## Si8C7ONH (#156)
ML-r2SCAN meta-GGA results
me*: 0.5 m₀

## Hf7CaO15 (#1)
ML-r2SCAN meta-GGA results
me*: 4 m₀

## Zr5SrRa4O15 (#166)
ML-r2SCAN meta-GGA results
me*: 0.6 m₀

## C8H14Br2N2O2 (P21/c)
ML-r2SCAN+rVV10 results
me*: 5 m₀

## SnMgCs2Te4 (#121)
ML-r2SCAN+rVV10 results
me*: 0.4 m₀

## tantalum dioxide fluoride (TaO2F) (#2)
ML-r2SCAN meta-GGA results
me*: 0.8 m₀

## C19H13As (I422)
ML-r2SCAN+rVV10 results
me*: 3 m₀

## AlCu3O6 (#146)
ML-r2SCAN meta-GGA results
me*: 3 m₀

## Nb2CaTl2O7 (#12)
ML-r2SCAN+rVV10 results
me*: 0.6 m₀

## Sc2BeGeS6 (#14)
ML-r2SCAN meta-GGA results
me*: 1.3 m₀

## La2WO7 (#4)
ML-r2SCAN+rVV10 results
me*: 6 m₀

## InErF6 (#225)
ML-r2SCAN+rVV10 results
me*: 0.6 m₀

## ThZnSC (P4/nmm)
ML-r2SCAN meta-GGA results
me*: 0.4 m₀

## MnHgTeO6 (#149)
ML-r2SCAN meta-GGA results
me*: 0.4 m₀

## AgTiO2F (I4/mcm)
ML-r2SCAN meta-GGA results
me*: 0.9 m₀

## Rb2AgBiBr6 (I4/m)
ML-r2SCAN+rVV10 results
me*: 0.4 m₀

## SrGa2O4 (P6/m)
ML-r2SCAN meta-GGA results
me*: 0.4 m₀

## Sn2InNaBr6 (#1)
ML-r2SCAN+rVV10 results
me*: 0.8 m₀

## GaLaBaSe4 (#11)
ML-r2SCAN+rVV10 results
me*: 0.6 m₀

## Au2PbO10As2 (#12)
ML-r2SCAN meta-GGA results
me*: 1.3 m₀

## CoMn10LiSiO20 (#12)
ML-r2SCAN+U+rVV10 results
me*: 1.6 m₀

## Pb4Ti2Zr2Hf3O18 (#147)
ML-r2SCAN meta-GGA results
me*: 4 m₀

## ZrSc2Na2S6 (#12)
ML-r2SCAN meta-GGA results
me*: 0.8 m₀

## GaVO4 (P-1)
ML-r2SCAN+U results
me*: 9 m₀